Machine-learning estimates for materials that may not exist (not simulated directly):

formula, space group, system, theory, remark, result
rhombohedral Ba3NiO4 (barium nickel oxide), R-3c, (11-20)-oriented surface, ML-r2SCAN+U, -, surface energy 0.6 J/m2
"Zn0.1875Mg0.8125S0.5625Se0.4375/CdS heterostructure, coherently strained to (001)-oriented ZnSe", -, -, ML-HSE06 + SOC, this method failed a lab check, hole barrier from the first layer into the second -0.3 eV
trigonal As2Bi4S3, P-3m1, interstitial B atom, "an ML model of the study of a defect (r2SCAN+rVV10, against HSE06's band edges)", further charges may be stable, "defect's formation energy in mid-gap, under the growth that favours it -0.1 eV"
Pm-3m ScPd3(111) on Fm-3m GeTe(111), -, -, ML-r2SCAN+rVV10, this method failed a lab check, work of separation 1.8 J/m²
tetragonal ScS3 (scandium sulfide), P-421m, "(101)-oriented surface, from the bulk band edges", ML-r²SCAN, -, ionization energy 5.6 eV
SrMg2As2(10-11) [P-3m1]/KF(100) [Fm-3m], -, -, ML-r2SCAN+rVV10 with HSE06 band edges, -, valence offset (film less substrate) 6.1 eV
BaLa3As3S, P4/nmm, -, ML-r2SCAN+rVV10, -, mean lattice thermal conductivity with one isotope of each element at 300 K by the Boltzmann equation in r2SCAN 5 W/(m K)
P(010) [Cmce] covered by Sc3InN(110) [Pm-3m], -, -, ML-r2SCAN+rVV10 with HSE06 band edges, this method failed a lab check, electron barrier 0.3 eV